Crystal	Space group	System	Method	Remark	Result
crystalline Rh on amorphous ZrO2	-	-	ML-r²SCAN	a learned potential made the glass	unrelaxed work of separation 1.43 J/m²
Hf2Ni2C3	C2/m	(31-1) surface	ML-r2SCAN+rVV10	-	surface energy 1.96 J/m2
La2YScSe6	P1, #1	-	ML-evGW0	-	predicted band gap 2.90 eV
monolayer WSSe (S side down) on Cu(111)	-	-	ML-r2SCAN+rVV10	-	unrelaxed work of separation 0.84 J/m²